Ru in P63/mmc, dilute Ge solute
functional: ML-r2SCAN
enthalpy of dissolution of the solute from its elemental form: 0.22 eV